Machine-learning estimates, not calculations

1. P63/mmc NbSe2(0001)/P-3m1 HfS2(0001) interface: surrogate r²SCAN+rVV10 (remark: this method failed a lab check: work of separation) W_sep 0.32 J m⁻²
2. Pnma Pd3B(010)/Pnma SrCaGe(001) interface: surrogate r²SCAN+rVV10 (remark: this method failed a lab check: work of separation) W_sep 2.19 J m⁻²
3. P-6m2 MoP(0001)/I4/mmm KrF2(101) interface: surrogate r²SCAN+rVV10 (remark: this method failed a lab check: work of separation) W_sep 5.1 J m⁻²
4. P42/ncm AuI(001)/F-43m CdS(110) interface: surrogate r²SCAN+rVV10 W_sep 0.2 J m⁻²
5. Fm-3m Rh(111)/Pm-3m HoMg(100) interface: surrogate r²SCAN+rVV10 W_sep 4.31 J m⁻²
6. Fddd TiGe2(010)/P6/mmm ZrB2(0001) interface: surrogate r²SCAN+rVV10 W_sep 3.77 J m⁻²
7. I4/mmm Bi2O2Te(103)/C2/m Zn2V2O7(110) interface: surrogate r²SCAN+rVV10 W_sep 0.75 J m⁻²
8. Pnma ScAlO3(100)/C2/c LiTa3O8(110) interface: surrogate r²SCAN+rVV10 W_sep 1.74 J m⁻²
9. Pnma LaInO3(001) on R-3 Ba2BiSbO6(10-14): surrogate r²SCAN+rVV10 W_sep 1.82 J m⁻²
10. Fm-3m KH(100)/I4/mmm Sr3Ti2O7(001) interface: surrogate r²SCAN+rVV10 W_sep 0.85 J m⁻²
11. Fm-3m Ni(110) on Pm-3n Nb3Te(111): surrogate r²SCAN+rVV10 W_sep 4.17 J m⁻²
12. Pt(111)/C(110) (diamond structure) interface: surrogate r²SCAN+rVV10 (remark: this method failed its lab check) W_sep 4.18 J m⁻²
13. Cmc21 WP2(010) on Pm-3m PdCu3(100): surrogate r²SCAN+rVV10 W_sep 2.41 J m⁻²
14. Ce(111)/MoN(0001) (δ-MoN structure) interface: surrogate r²SCAN+rVV10 (remark: this method has passed no lab check, and failed one on pairs that react) W_sep 4.15 J m⁻²
15. R-3m NaYS2(10-14)/Pnma SrZnO2(001) interface: surrogate r²SCAN+rVV10 W_sep 1.13 J m⁻²
16. Fm-3m ZrN(100)/Pm-3m RuAl(100) interface: surrogate r²SCAN+rVV10 W_sep 4.08 J m⁻²
17. Fm-3m Pt(111) on P212121 Ag2GeO3(001): surrogate r²SCAN+rVV10 (remark: this method failed a lab check: work of separation) W_sep 2.05 J m⁻²
18. Cmcm BaPd(010) on P4/mbm Hf3Ge2(100): surrogate r²SCAN+rVV10 W_sep 1.7 J m⁻²
19. F-43m AlP(110) on Fm-3m Na2O(110): surrogate r²SCAN+rVV10 W_sep 2.14 J m⁻²
20. R-3m Bi4Se3(0001)/P21/m V2O5(001) interface: surrogate r²SCAN+rVV10 (remark: this method failed a lab check: work of separation) W_sep 0.5 J m⁻²
21. Cmcm ScGe2(010)/Cmc21 BaZnF4(110) interface: surrogate r²SCAN+rVV10 (remark: this method failed a lab check: work of separation) W_sep 1.47 J m⁻²
22. Fm-3m Al(111)/Cmcm YGe3(001) interface: surrogate r²SCAN+rVV10 W_sep 1.57 J m⁻²
23. I4/mmm Hf3Te2(001)/Fm-3m Ni(100) interface: surrogate r²SCAN+rVV10 W_sep 1.55 J m⁻²
24. I4/mmm SrO2(001) on R-3m Ba2NF(10-14): surrogate r²SCAN+rVV10 W_sep 0.68 J m⁻²
25. RuAl(110)/PtCoO2(01−12) (delafossite structure) interface: surrogate r²SCAN+rVV10 (remark: this method has passed no lab check, and failed one on pairs that react) W_sep 3 J m⁻²
26. Ni(111) on TiO2(001) (brookite structure): surrogate r²SCAN+rVV10 (remark: this method failed a lab check: a work of adhesion's change between two substrates) W_sep 1.4 J m⁻²
27. P-6m2 WC(10-10) on I-4 Ni3P(100): surrogate r²SCAN+rVV10 W_sep 3.55 J m⁻²
28. P4/mmm TaRu(101)/I41/amd LuVO4(100) interface: surrogate r²SCAN+rVV10 (remark: this method failed a lab check: work of separation) W_sep 1.82 J m⁻²
29. Zr(0001)/TaN(10−10) (tungsten carbide structure) interface: surrogate r²SCAN+rVV10 (remark: this method has passed no lab check, and failed one on pairs that react) W_sep 4.1 J m⁻²
30. Co(0001)/RuO2(101) (rutile structure) interface: surrogate r²SCAN+rVV10 (remark: this method has passed no lab check, and failed one on pairs that react) W_sep 3.03 J m⁻²
31. Fd-3m Bi2Ir2O7(100)/Pnma HfSi(210) interface: surrogate r²SCAN+rVV10 W_sep 2.96 J m⁻²
32. P21/m HfTe3(001)/Pm-3m MgAg(110) interface: surrogate r²SCAN+rVV10 W_sep 0.9 J m⁻²